Neural-network predictions (not calculations)

Formula, Space group, Case, Method, Remark, Result
Ag1 Br4 Cs1 K2, P21, -, ML-r²SCAN+rVV10, -, hole effective mass 3.6 mₑ
Bi-doped Cu at 450 K, -, -, ML-r2SCAN meta-GGA, -, Gibbs free energy of grain boundary segregation -1.05 eV
Li2GeTe3, Imm2, (010) surface, ML-RPBE, -, DFT-RPBE adsorption energy E_ads of H 0.69 eV
YTaO4, P21, -, ML-HSEsol, without LO-TO splitting, highest optical phonon frequency at Γ 870 cm-1
Ga1 Si1 V3, Cmmm, -, ML-r2SCAN meta-GGA, -, formation energy per atom -0.43 eV per atom
Ga2 Mg1 Se4, P4122, point defect Se_i, ML-r²SCAN with HSE06 band edges, further charges may be stable, acceptor ionization energy (−1/0) 1.58 eV
single-layer ZrNCl on an Ag(111) electrode, -, -, ML-r²SCAN+rVV10 with HSE06 band edges, this method failed a lab check, n-type Schottky barrier 0.12 eV
orthorhombic BiInO3(010) with a cubic KCl(110) overlayer, -, -, ML-r²SCAN+rVV10 with HSE06 band edges, -, valence band offset (KCl relative to BiInO3) -1.56 eV
Ca2 O4 Ti1, Pnma, calculated at 300 K, ML-r2SCAN meta-GGA, -, κL (isotopically pure) 7.2 W/m-K
amorphous As oxynitride with 20% N, -, -, an ML model of a learned potential, -, mass density 3.91 g/cm^3
Al3 Ba3 Ca10 Pd1 Rh3, Pmma, -, ML-r2SCAN meta-GGA, -, rigidity modulus 13.7 GPa
SrLaIn4, Pmmm, (102) surface, an ML model of the study of adsorption in HSE06+D4 (starting from r²SCAN's structures), -, energy change on fluorine adsorption using the HSE06 hybrid functional with Grimme's D4 dispersion -2.33 eV
Mn2Fe8Sn6Ir4Rh21, Immm, -, ML-r2SCAN meta-GGA, -, formation energy per atom -0.28 eV per atom
C12H10Br3N2In, P-1, -, ML-r²SCAN+rVV10, -, electron effective mass 6.6 mₑ
Ba4CuLa2Si20, Ama2, -, ML-r2SCAN meta-GGA, -, estimated energy band gap 0.00 eV
Cd1 Cs2 S8 U3, C2/c, -, ML-r²SCAN+rVV10, -, bulk modulus 35.4 GPa
Gd1 Ge1 Nb1 Ru3, Im-3m, -, ML-r2SCAN meta-GGA, -, estimated energy band gap 0.00 eV
In0.6875Ga0.3125As/In0.25Al0.1875Ga0.5625As on GaSb(001), -, -, ML-HSE06+SOC, this method failed a lab check, conduction band offset (In0.25Al0.1875Ga0.5625As relative to In0.6875Ga0.3125As) 0.32 eV
"(Gd,Mg)Ox-inserted amorphous SiO2/HfO2 (inserted cations: 75% Gd, 25% Mg)", -, -, ML-r2SCAN meta-GGA, a learned potential made the glass; this method failed a lab check; the HfO2 is largely crystalline, ΔVT -0.439 V
Hf4Os3Zn, P1, -, ML-r2SCAN meta-GGA, -, estimated energy band gap 0.00 eV
"Si–Sc–O–N glass (26.7 at.% Si, 13.1 at.% Sc, 34.3 at.% O and 25.9 at.% N)", -, -, ML-r²SCAN+rVV10, a learned potential made the glass, formation energy relative to the pure elements -2.36 eV per atom
Al2 Sr3 Y4, C2/m, -, ML-r2SCAN meta-GGA, -, plasma energy 1.49 eV
Cu2 Hf1 I6, P-1, -, ML-r²SCAN+rVV10, -, hole effective mass 1.65 mₑ
Si, I41/amd, dilute Ga solute, ML-r2SCAN meta-GGA, -, solution enthalpy referenced to the pure solute element 0.39 eV
Cu1 Lu1 S1 Te1, P3m1, -, ML-HSE06 hybrid DFT, -, estimated energy band gap 1.67 eV
CuZn(110) on Si-ended W5Si3(110) (W5Si3 structure), -, -, ML-r²SCAN+rVV10, this method failed a lab check, work of separation W_sep 2.61 J/m^2
C4H11N2O6P, P21, -, ML-r²SCAN and r²SCAN+rVV10, -, static k value 4.19
CrB2O6, I-42m, B on Cr's site, ML-DD-RSH-CAM, further charges may be stable, acceptor ionization energy (−1/0) 3.14 eV
Pt1 Sc2 Zn1, P4/mmm, (111) surface, ML-r2SCAN meta-GGA, -, surface energy 1.40 J/m^2
Au3NbTe4, P2/m, -, ML-r2SCAN meta-GGA, -, bulk modulus 35.8 GPa
Cu1 Hf2 Mn1 P2 Se2, Cm, -, ML-r²SCAN+rVV10, -, bulk modulus 91 GPa
B4 Mn2 W1, Immm, "neutral point defect V_Mn, at the Mn-rich extreme", ML-r2SCAN meta-GGA, -, E_f 1.86 eV